Machine-learned estimates follow: all values approximate what the named method would give, and none is a calculation or measurement. Some random noise has been added.

For an interface between PtGe (MnP type) and Si(001) containing the Ta_i defect (remark: an idealized interface), the interfacial segregation energy (energy at the preferred interface site, taking the semiconductor interior as zero) at the ML-predicted r2SCAN level of theory is about -1.9 eV.
Property: interfacial segregation energy; system: the S-on-Si substitution at the junction of La and Si(111) (remark: an idealized interface); ML-predicted r2SCAN value: -1.5 eV.
Note that the ML-predicted r2SCAN interface segregation energy (lowest-energy interface site minus semiconductor bulk site) for a single C atom replacing Si at the HfGa3/Si(110) interface (remark: an idealized interface) is about -1.3 eV.
Applied to the Sc interstitial at the buried interface of MoIr3-covered SiGe(001) (remark: an idealized interface), ML-predicted r2SCAN gives the dopant segregation energy (best interface site relative to the semiconductor interior, negative if the interface is preferred) as about -3.51 eV.
Here the bulk-to-interface segregation energy for a single Sn atom replacing Si at the interface of WGe2 (MoSi2 type) on Si(001) (remark: an idealized interface) is given by ML-predicted r2SCAN as -0.66 eV.
The entry for the NiGe (MnP type)/Si(001) interface with one Ta atom in an interstitial position (remark: an idealized interface) records the ML-predicted r2SCAN solute segregation energy (energy with the dopant at its preferred interface site less that with it in the semiconductor) as -2.1 eV.
[ML-predicted r2SCAN] The interfacial segregation energy (energy at the preferred interface site, taking the semiconductor interior as zero) for Hf5Sn3 on Ge(001) with the Sc interstitial at the interface (remark: an idealized interface) is -2.86 eV.
Evaluating the dopant segregation energy (best interface site relative to the semiconductor interior, negative if the interface is preferred) for the Cu interstitial at the buried interface of a-Al0.8Y0.2O1.5-covered Ge(001) (remark: an idealized interface; a learned potential made the glass) with ML-predicted r2SCAN gives -0.69 eV.
